Properties predicted by machine learning (not calculations):

When Ba5Cr3O13 (space group P21) is calculated with ML-r²SCAN+U+rVV10, the estimated energy gap is 0.40 eV. When TiVIn (space group P21/m) is calculated with ML-r2SCAN meta-GGA, the estimated energy gap is 0.00 eV. When Sr$_4$SbTe$_2$Br (space group I4/mmm) is calculated with ML-r²SCAN+rVV10, the estimated energy gap is 1.38 eV. When In$_2$Pt$_3$Sc$_2$ (space group C2/m) is calculated with ML-r2SCAN meta-GGA, the estimated energy gap is 0.00 eV.